| compound | theory | electron barrier [eV] |
|---|---|---|
| Li2CO3(001)–Fe(110) interface | ML-r2SCAN+rVV10 with HSE06 band edges | 3.53 |
| In(101) on YAlO3(001) (orthorhombic perovskite structure) | ML-r2SCAN+rVV10 with HSE06 band edges | 3.24 |
| Ag(001) on B2O3(01−11) (trigonal boria structure) | ML-r2SCAN+rVV10 with HSE06 band edges | 2.72 |
| KBr(001)–CuAu(101) interface | ML-r2SCAN+rVV10 with HSE06 band edges | 2.63 |
| Re(0001) on WO3(001) (monoclinic tungsten trioxide structure) | ML-r2SCAN+rVV10 with HSE06 band edges | 0.21 |
| CuPd(110) on ZnF2(100) (rutile structure) | ML-r2SCAN+rVV10 with HSE06 band edges | 1.66 |
| CuPd(110) on MgWO4(010) (wolframite structure) | ML-r2SCAN+rVV10 with HSE06 band edges | 1.14 |
| CoAl(110) on TiO2(101) (rutile structure) | ML-r2SCAN+rVV10 with HSE06 band edges | 0.48 |
| CeO2(110)–La(111) interface | ML-r2SCAN+rVV10 with HSE06 band edges | 0.62 |
| YTaO4(010)–Ag(111) interface | ML-r2SCAN+rVV10 with HSE06 band edges | 1.19 |
| Hf-terminated SrHfO3(010)–Cu(111) interface | ML-r2SCAN+rVV10 with HSE06 band edges | 2.58 |
| CaMoO4(112)–Ir(111) interface | ML-r2SCAN+rVV10 with HSE06 band edges | 1.18 |
| LiYF4(101)–TiN(001) interface | ML-r2SCAN+rVV10 with HSE06 band edges | 2.59 |
| Re(0001) on LaGaO3(010) (orthorhombic perovskite structure) | ML-r2SCAN+rVV10 with HSE06 band edges | 2.51 |
| NiAl(110) on Bi2O3(−101) (bismite structure) | ML-r2SCAN+rVV10 with HSE06 band edges | 1.29 |
| Ca-terminated CaZrO3(010)–NiAl(110) interface | ML-r2SCAN+rVV10 with HSE06 band edges | 1.55 |